Machine-learning estimates, not calculations

[ML-predicted HSE] orthorhombic YF3 (Pnma, #62), Cu diffusing interstitially, orthorhombic, q = +1: migration barrier = 1.07 eV
[ML-predicted r²SCAN] cubic SiC (F-43m, #216), diffusion of the As_C-Va_C complex, 3C, q = -2: migration barrier = 4.05 eV
[ML-estimated HSE] rhombohedral AlLaO3 (R-3c, #167), Mo diffusing interstitially, rhombohedral, q = +2: migration barrier = 2.34 eV
[ML-predicted r²SCAN] WS2 (P63/mmc), Pd migration by the interstitial mechanism, bulk 2H, charge 0: migration barrier = 0.95 eV
[ML-estimated r²SCAN] rhombohedral Al2O3 (R-3c, #167), diffusion of the Ag_Al-Va_Al complex, corundum, q = -5: migration barrier = 2.34 eV
[estimated r²SCAN] CaF2 (Fm-3m), Pt migration by the interstitial mechanism, fluorite-type, charge 0: migration barrier = 0.97 eV
[ML-predicted HSE] cubic MgO (Fm-3m, #225), Pt diffusing interstitially, rock-salt, q = 0: migration barrier = 0.69 eV
[estimated r²SCAN] hexagonal AlN (P6_3mc, #186), Ge diffusing interstitially, wurtzite, q = -2: migration barrier = 1.6 eV
[ML-predicted r²SCAN] tetragonal ZrO2 (P4_2/nmc, #137), diffusion of the Sn_Zr-Va_Zr complex, tetragonal, q = -4: migration barrier = 2.96 eV
[ML-estimated r²SCAN] tetragonal HfSiO4 (I4_1/amd, #141), Mo diffusing interstitially, zircon-type, q = +1: migration barrier = 0.86 eV
[surrogate HSE] cubic CdTe (F-43m, #216), P diffusing interstitially, zinc-blende, q = +5: migration barrier = 1.78 eV
[ML-predicted r²SCAN] monoclinic HfO2 (P2_1/c, #14), vanadium diffusing interstitially, monoclinic, q = 0: migration barrier = 2.61 eV
[estimated HSE] tetragonal GeO2 (P4_2/mnm, #136), Pt diffusing interstitially, rutile, q = 0: migration barrier = 0.69 eV
[estimated r²SCAN] cubic InP (F-43m, #216), K diffusing interstitially, zinc-blende, q = +1: migration barrier = 1.16 eV
[estimated r²SCAN] YOF (R-3m), W migration by the interstitial mechanism, rhombohedral, charge 0: migration barrier = 1.69 eV
[estimated r²SCAN] tetragonal ZrSiO4 (I4_1/amd, #141), S diffusing interstitially, zircon-type, q = 0: migration barrier = 0.49 eV